Surrogate-model predictions

crystal  symmetry  case  method  result
alpha-Al2O3  R-3c  one Nb atom in place of a host Al atom and the Si_Al substitutional defect side by side  ML-HSE06  binding energy (positive if they attract) (Nb_Al(0) + Si_Al(+1) → Nb_Al–Si_Al(+1)) 0.18 eV
beta-Ga2O3  C2/m  Ti_Ga-H_i complex  ML-HSE06  equilibrium binding energy at the conduction band's bottom 0.02 eV
cubic Sc2O3  -  P substituting for Sc as a nearest neighbour of an interstitial Co atom  surrogate HSE06  neutral binding energy 1.59 eV
α-quartz SiO2  -  single Al atom replacing Si in the first coordination shell of N occupying one O site  surrogate HSE06  binding energy (Fermi level at mid-gap) -0.3 eV
crystalline InGaZnO4, with Ga and Zn ordered in rows  -  nearest-neighbour pair of substitutional Sr on the Ga site and the W-on-In substitution  estimated HSE06  binding energy when E_F lies at the valence band's top -0.06 eV
4H-SiC  P63mc  Ga occupying one Si site and an extra Li atom between lattice sites side by side  surrogate HSE06  binding energy of the neutral pair 3.69 eV
bixbyite In2O3  Ia-3  F on O's site next to interstitial Li  estimated HSE06  energy lowering upon pairing, F_O(+1) + Li_i(+1) → F_O–Li_i(+2) -0.35 eV
germanium  -  complex of C replacing a Ge atom and Te on the Ge site  estimated HSE06  energy released by the reaction C_Ge(0) + Te_Ge(+2) + e⁻ → C_Ge–Te_Ge(+1) 0.17 eV
HfZrO4  Pc  Na on Hf's site next to Ti on Hf's site, an ordered alloy  ML-HSE06  binding energy of the +1 complex 0.49 eV
hexagonal La2O3  -  rhenium substituting for lanthanum beside germanium substituting for lanthanum  surrogate HSE06  binding energy (positive if they attract) (Ge_La(-1) + Re_La(0) → Ge_La–Re_La(-1)) 0.66 eV
tetragonal SrTiO3  -  interstitial Cl adjacent to the As_O substitutional defect  ML-estimated HSE06  stabilization energy of the pair in As_O(+1) + Cl_i(0) → As_O–Cl_i(+1) 0.54 eV
h-BN  -  C on the N sublattice adjacent to Si on the N sublattice  ML-estimated HSE06  energy gain upon C_N(-1) + Si_N(-1) → C_N–Si_N(-2) -0.75 eV
bulk 2H-WSe2  -  C on Se's site next to Cl on Se's site  ML-estimated HSE06  neutral binding energy 1.4 eV
zinc-blende InP  -  nearest-neighbour pair of the Mg-on-In substitution and W substituting for In  estimated HSE06  binding energy when E_F lies at mid-gap 0.56 eV
zircon, ZrSiO4  -  nearest-neighbor pair of gallium on the silicon site and an As_Zr substitution  surrogate HSE06  binding energy (positive if they attract) (As_Zr(+1) + Ga_Si(0) → As_Zr–Ga_Si(+1)) 0.52 eV
wurtzite ZnO  -  selenium on the oxygen site beside beryllium on the zinc site  ML-estimated HSE06  E_B (neutral) 0.39 eV
CuAu-I ordered InGaAs2  P-4m2  Be_Ga substitution next to Mg substituting for In, an ordered alloy  estimated HSE06  binding energy (positive if they attract) (Fermi level at mid-gap) -0.32 eV
HfO2  Pca21  substitutional La on the Hf site and S at a site normally held by O on neighbouring sites  ML-estimated HSE06  neutral binding energy 1.36 eV
hafnon, HfSiO4  -  complex of the Hf monovacancy and the Y_Si substitutional defect at nearest-neighbour separation  ML-estimated HSE06  E_B (neutral) 2.61 eV
sphalerite-type CdTe  -  Ti-on-Cd substitution next to interstitial Li  estimated HSE06  fixed-charge binding energy (q = +3) -0.65 eV
C  Fd-3m  As_C-Co_i complex  estimated HSE06  binding energy with the Fermi level at the valence band's top -1.46 eV
wurtzite GaN  -  substitutional oxygen on the nitrogen sublattice next to substitutional rhenium on the gallium sublattice  estimated HSE06  complex binding energy, O_N(+1) + Re_Ga(+2) → O_N–Re_Ga(+3) -1.46 eV
rock-salt MgO  -  Ca substituting for Mg next to a Be atom at an interstitial site  estimated HSE06  binding energy (positive if they attract) (Fermi level at the conduction band's bottom) 0.29 eV
zinc-blende ZnSe  -  As substituting for Se paired with a W_Zn substitution  ML-HSE06  energy lowering upon pairing, As_Se(-1) + W_Zn(+2) → As_Se–W_Zn(+1) 1.33 eV
SiGe, ordered as zinc blende (the real alloy is random)  -  nearest-neighbor pair of a vacancy on the Ge site and a Mg_Ge substitution  surrogate HSE06  defect-pair binding energy for Mg_Ge(-2) + v_Ge(-1) → Mg_Ge–v_Ge(-3) 0.28 eV
wurtzite AlN  -  Ba_Al-C_N pair  surrogate HSE06  energy lowering upon pairing, Ba_Al(0) + C_N(0) → Ba_Al–C_N(0) 1.48 eV
Cu2O  Pn-3m  nearest-neighbor pair of a missing Cu atom and a P atom occupying an O site  estimated HSE06  binding energy associated with P_O(-1) + v_Cu(-1) → P_O–v_Cu(-2) -0.2 eV
rutile TiO2  P42/mnm  Ag on Ti's site next to Ca on Ti's site  surrogate HSE06  binding energy associated with Ag_Ti(-3) + Ca_Ti(-2) → Ag_Ti–Ca_Ti(-5) -0.35 eV
c-Si  -  interstitial Co next to interstitial Cu  ML-HSE06  binding energy for all-neutral constituents 0.64 eV
monoclinic ZrO2  -  Ba on Zr's site next to P on O's site  surrogate HSE06  binding energy (positive if they attract) (Ba_Zr(-2) + P_O(+3) → Ba_Zr–P_O(+1)) 2.41 eV
2H-WS2  -  complex of Y at a W site and a Co atom at an interstitial site  estimated HSE06  binding energy, neutral complex from neutral partners 1.91 eV
fluorite CaF2  -  complex of F at an interstitial site and a single Te atom replacing F at nearest-neighbour separation  surrogate HSE06  energy lowering upon pairing, Te_F(+5) + F_i(0) → Te_F–F_i(+5) 2.82 eV